# Predictions of a model fitted to DFT for materials that may not exist (not first-principles results)

According to ML-r2SCAN+rVV10, TaO$_2$(100) on a WC(10$\bar{1}$0) substrate, lattice match 3 (remark: this method failed a lab check) has a work of separation W$_{sep}$ of 2.85 J/m². According to ML-r2SCAN+rVV10, Sn(100) on a Ta(100) substrate (remark: this method failed a lab check) has a work of separation W$_{sep}$ of 3.24 J/m². At the ML-r2SCAN+rVV10 level, I-42d SiO2(100) on Fddd TiSi2(001) (remark: this method failed a lab check) shows a work of separation W$_{sep}$ of 2.35 J/m². According to ML-r2SCAN+rVV10, ZnSnF$_6$(01$\bar{1}$2) on a SnSe(100) (Pnma) substrate (remark: this method failed a lab check) has a work of separation W$_{sep}$ of 0.18 J/m². At the ML-r2SCAN+rVV10 level, Ti$_3$AlC(111) on a Hf$_3$Al$_3$C$_5$(0001) substrate (remark: this method failed a lab check) shows a work of separation W$_{sep}$ of 3.93 J/m². At the ML-r2SCAN+rVV10 level, Sr(0001) on a Pt$_2$Si(101) substrate (remark: this method failed a lab check) shows a work of separation W$_{sep}$ of 2.55 J/m². According to ML-r2SCAN+rVV10, P63/mmc MnTe(0001) on I4/mmm Ba4As2O(001) (remark: this method failed a lab check) has a work of separation W$_{sep}$ of 0.47 J/m². According to ML-r2SCAN+rVV10, Ta(100) on a RbNdS$_2$(10$\bar{1}$4) substrate (remark: this method failed a lab check) has a work of separation W$_{sep}$ of 1.26 J/m².